Predictions of a model fitted to DFT for real and hypothetical materials:

Task: estimate the ML model of the study of a defect (r2SCAN+rVV10, against HSE06's band edges, with one trapped carrier's self-interaction removed) result for P on the S site in LiPb<sub>2</sub>Mg<sub>2</sub>ScS<sub>6</sub> (space group I-42d, no. 122) (remark: further charges may be stable).
Answer: defect formation energy (DFE) with E<sub>F</sub> at the center of the band gap, under defect-favoring growth conditions 0.92 eV

Task: estimate the ML-r2SCAN result for Be4ThN4 (space group P4/nbm) (remark: without LO-TO splitting).
Answer: highest Γ-point phonon frequency 953 cm^-1

Q: What does ML-r2SCAN give for the (11-20) surface of Pd<sub>3</sub>Ag<sub>2</sub>P (space group P-3m1, no. 164)?
A: The surface energy is 1.06 J/m2.

Q: What does ML-r2SCAN+rVV10 give for Fm-3m Xe(111) on P21 HfZrO4(10-2) [ferroelectric hafnia (210)] (remark: this method failed a lab check)?
A: The work of separation (WoS) is 0.23 J/m2.

Task: estimate the ML-r2SCAN result for the (11-21) surface of Eu<sub>5</sub>Zr<sub>3</sub>S<sub>12</sub> (space group P-62m, no. 189).
Answer: work function Φ 4.66 eV

Q: What does ML-r2SCAN+rVV10 with HSE06 band edges give for the As vacancy in BaC<sub>2</sub>As<sub>2</sub> (space group P4<sub>2</sub>mc, no. 105) (remark: further charges may be stable)?
A: The E(0/+) - E<sub>VBM</sub> is 0.79 eV.

Task: estimate the ML-r2SCAN+U result for SrCaCrF<sub>7</sub> (space group Pnma, no. 62).
Answer: CBM effective mass 13.3 m_e

Task: estimate the ML-r2SCAN on a learned potential's paths result for Cu migration by the interstitial mechanism in Cu2CaS3 (space group Imm2) (path: the easiest).
Answer: barrier height for migration 0.22 eV

Q: What does ML-r2SCAN+rVV10 give for MoB<sub>2</sub>(10-14) grown on NaInSe<sub>2</sub>(10-14) (remark: this method failed a lab check)?
A: The work of separation (WoS) is 1.12 J/m2.

Q: What does ML-r2SCAN give for non-crystalline 76.5SnO<sub>2</sub>–21Al<sub>2</sub>O<sub>3</sub>–2.5Y<sub>2</sub>O<sub>3</sub> (mol%) (remark: a learned potential made the glass)?
A: The DC dielectric constant is 13.1.

Q: What does ML-RPBE give for the (110) surface of V<sub>5</sub>Cr<sub>4</sub>Zn (space group P4/mmm, no. 123)?
A: The E<sub>ads</sub> of CO (RPBE) is -2.20 eV.

Task: estimate the ML-r2SCAN+rVV10 result for CuZn(110) on MgF2(110) (rutile structure) (remark: this method failed a lab check).
Answer: interfacial cleavage energy 0.48 J/m2

Q: What does ML-r2SCAN give for a crystalline MoScN<sub>2</sub>/a-HfO<sub>2</sub> gate stack, with 4.5 O/nm² at the interface (remark: a learned potential made the glass; this method failed a lab check)?
A: The gate electrode EWF is 4.97 eV.

Task: estimate the ML-r2SCAN result for SrZn<sub>2</sub>MoN<sub>4</sub> (space group I-42m, no. 121).
Answer: ε(0) 16.0

Q: What does ML-r2SCAN give for the (010) surface of Ge6TaSnO (space group Pmn21)?
A: The surface energy is 0.52 J/m2.

Q: What does ML-r2SCAN give for the (100) surface of Rb3Ca2SbO6 (space group C2/m)?
A: The surface energy is 0.52 J/m2.

Q: What does an ML model of the study of adsorption in HSE06 (starting from r2SCAN's structures) give for the (010) surface of Sr2Cu3 (space group Cmce)?
A: The HSE06 ΔE<sub>ads</sub>(O) is -1.67 eV.

Q: What does ML-r2SCAN give for non-crystalline Si<sub>0.62</sub>Sc<sub>0.38</sub>O<sub>1.25</sub>N<sub>0.373</sub> (remark: a learned potential made the glass)?
A: The formation energy E<sub>f</sub> is -2.71 eV/atom.

Task: estimate the ML-HSE06 result for the (010) surface of RbMg<sub>2</sub>CdCl<sub>7</sub> (space group P1, no. 1) (from the bulk band edges).
Answer: ionisation energy 8.36 eV

Task: estimate the ML-r2SCAN result for the (101) surface of BaPdZn6 (space group P4/mmm).
Answer: work function Φ 2.92 eV

Q: What does ML-r2SCAN give for Ir<sub>3</sub>Tl (space group Fm-3m, no. 225)?
A: The plasma frequency ω<sub>p</sub> is 5.68 eV.

Task: estimate the ML model of a dielectric-dependent hybrid with spin–orbit coupling result for the junction between LaAl<sub>x</sub>Sc<sub>1−x</sub>O<sub>3</sub> (x = 0.25) and BaSnO<sub>3</sub>, pseudomorphic on LaAl<sub>0.5</sub>Y<sub>0.5</sub>O<sub>3</sub>(001) (remark: this method failed a lab check).
Answer: CBO (BaSnO<sub>3</sub> − LaAl<sub>0.25</sub>Sc<sub>0.75</sub>O<sub>3</sub>) -3.42 eV

Task: estimate the ML-r2SCAN+D3 result for non-crystalline As<sub>17</sub>Se<sub>50</sub>Te<sub>33</sub> (remark: a learned potential made the glass).
Answer: formation energy E<sub>f</sub> 0.06 eV/atom

Q: What does ML-r2SCAN give for the (001) surface of ordered Si<sub>0.125</sub>Ge<sub>0.875</sub>Ni<sub>3</sub>S<sub>5</sub> (space group P4mm, no. 99)?
A: The work function Φ is 5.42 eV.